Estimates for ideal, clean interfaces

At the estimated r2SCAN+rVV10 level, a skutterudite IrAs₃(100)/B1 MgO(100) junction shows a work of separation of 0.41 J/m². At the estimated r2SCAN+rVV10 level, Pm-3n Mo3Ge(100) on P63/mmc C(0001) shows a work of separation of 1.04 J/m².